Surrogate-model predictions for real and hypothetical materials (not first-principles results).

[ML-r2SCANh, of the electrons alone, at long wavelengths] rhombohedral DyOF: refractive index = 1.78
[ML-r2SCAN, of the electrons alone, at long wavelengths] BaSr2MoN4 [Pmn2_1, orthorhombic]: refractive index = 2.24
[ML-r²SCAN] Sr3P4O13 [P-1, triclinic]: refractive index = 1.618
[ML-HSE06] KRb2Y2ScTe6 [P4/mbm, tetragonal]: refractive index = 2.46
[ML-HSE06, of the electrons alone, at long wavelengths] ZnZrO3 [R3c]: refractive index = 2.06
[ML-HSE06] PO2 [Pnma]: refractive index = 1.666
[ML-HSE06] TlIO3 [R3c, rhombohedral]: refractive index = 2.03
[ML-HSE06] RbHSO4 [P21/c]: refractive index = 1.471
[ML-HSE06] MnB2S4O16 [P2_1/c, monoclinic]: refractive index = 1.552
[ML-HSE06] CaSr2N2 [P-3m1, trigonal]: refractive index = 2.34
[ML-r2SCAN and r2SCAN+rVV10] Be4Te3Se [I-42m, tetragonal]: refractive index = 2.56
[ML-HSE06] Cs2CdF4 [I4/mmm, tetragonal]: refractive index = 1.514